Estimates for ideal, clean interfaces

crystal & functional & remark & W$_{sep}$ [J/m2] \\
\hline
I4/m Ti5Te4(110) on Pna21 MgSiN2(010) & estimated r2SCAN+rVV10 & this method failed a lab check: work of separation & 1.06 \\
R-3m RbLuSe2(10-14) on P-3m1 Ho2O2Se(01-11) & estimated r2SCAN+rVV10 & - & 0.57 \\
cubic LaMg$_{2}$(111)/4H-CdBr$_{2}$(0001) [4H polytype] & estimated r2SCAN+rVV10 & this method failed a lab check: work of separation & 0.83 \\
R-3m Y2C(10-14) on Cmce Ga(100) & estimated r2SCAN+rVV10 & - & 2.14 \\
rhombohedral Ti$_{5}$Al$_{2}$C$_{3}$(0001)/hexagonal Pt$_{2}$B(0001) & estimated r2SCAN+rVV10 & - & 6.09 \\
Fm-3m Mg2Sn(111) on Fm-3m Li2S(110) & estimated r2SCAN+rVV10 & - & 0.79 \\
orthorhombic Ba$_{2}$ZnAs$_{2}$(010)/cubic Ag$_{2}$O(110) & estimated r2SCAN+rVV10 & - & 1.73 \\
hexagonal YGa$_{2}$(10$\bar{1}$1)/cubic ScAs(100) & estimated r2SCAN+rVV10 & - & 1.54 \\
cubic SrHg(110)/perovskite YScO$_{3}$(100) & estimated r2SCAN+rVV10 & this method failed a lab check: work of separation & 1.33 \\
rhombohedral AlF$_{3}$(11$\bar{2}$0)/cubic CaS(100) & estimated r2SCAN+rVV10 & - & 0.68 \\
tetragonal NbPd$_{3}$(112)/cubic TiRu(100) & estimated r2SCAN+rVV10 & - & 4.07 \\
bct Pa(101)/TiSi2-type RuAl$_{2}$(101) & estimated r2SCAN+rVV10 & this method failed a lab check: work of separation & 3.57 \\
trigonal PtSe$_{2}$(0001)/orthorhombic YSi(010) & estimated r2SCAN+rVV10 & - & 1.48 \\
L12 HfIr$_{3}$(100)/tetragonal TaO$_{2}$(100) & estimated r2SCAN+rVV10 & - & 2.92 \\
CsCl-type LiTl(100)/hexagonal CdS(11$\bar{2}$0) & estimated r2SCAN+rVV10 & this method failed a lab check: work of separation & 1 \\
hexagonal Hf$_{5}$Ge$_{3}$(10$\bar{1}$1)/monoclinic ZrTe$_{3}$(001) & estimated r2SCAN+rVV10 & - & 1.98 \\
hexagonal Zr(0001)/cubic K$_{2}$O(110) & estimated r2SCAN+rVV10 & this method failed a lab check: work of separation & 1.69 \\
Fd-3m ScNi2(100) on Fm-3m Al(111) & estimated r2SCAN+rVV10 & - & 3.83 \\
trigonal Ta$_{2}$C(10$\bar{1}$0)/cubic V$_{3}$Ge(100) & estimated r2SCAN+rVV10 & - & 5.63 \\
R-3m NaLuS2(10-14) on Fd-3m MgIn2S4(100) & estimated r2SCAN+rVV10 & - & 0.47 \\
bcc K(110)/orthorhombic Cu$_{3}$Sn(021) & estimated r2SCAN+rVV10 & - & 1.11 \\
Fm-3m HfN(100) on P63mc BeO(11-20) & estimated r2SCAN+rVV10 & this method failed a lab check: work of separation & 2.56 \\
CsCl-type SmRh(100)/chalcopyrite AgGaTe$_{2}$(110) & estimated r2SCAN+rVV10 & this method failed a lab check: work of separation & 2.21 \\
hexagonal YCu$_{5}$(10$\bar{1}$0)/tetragonal Mo$_{3}$B$_{2}$(100) & estimated r2SCAN+rVV10 & - & 3.44 \\
A15 Nb$_{3}$Au(110)/β-TeO$_{3}$(01$\bar{1}$2) & estimated r2SCAN+rVV10 & this method failed a lab check: work of separation & 7.52 \\
chalcopyrite MgGeP$_{2}$(110)/PbFCl-type LaSF(001) & estimated r2SCAN+rVV10 & - & 0.77 \\
hexagonal Ru(10$\bar{1}$0)/orthorhombic Zr$_{3}$AlN(021) & estimated r2SCAN+rVV10 & - & 5.22 \\
P21/m MoTe2(001) on I4/m Ti5Te4(110) & estimated r2SCAN+rVV10 & - & 0.36 \\
monoclinic Pb$_{2}$O$_{3}$(100)/monoclinic ZnV$_{2}$O$_{6}$(001) & estimated r2SCAN+rVV10 & - & 0.78 \\
orthorhombic PdSi(101)/hexagonal BN(0001) & estimated r2SCAN+rVV10 & this method failed a lab check: work of separation & 0.38 \\
monoclinic ZrSe$_{3}$(001)/hexagonal MnTe(10$\bar{1}$2) & estimated r2SCAN+rVV10 & - & 0.33 \\
hcp Er(10$\bar{1}$0)/antiperovskite K$_{3}$OI(100) & estimated r2SCAN+rVV10 & this method failed a lab check: work of separation & 1.47 \\